These calculated values have been blurred a little, so none is exact

Compound	Symmetry	System	Functional	Remark	Ε(-2/-4) above the valence band maximum [eV]
monoclinic HfO2	P21/c	Ba on Hf's site next to C on O's site	approximate HSE06	Ba_Hf–C_O(-2) has rearranged away from the named sites; the host may rearrange around Ba_Hf–C_O(-2)	4.87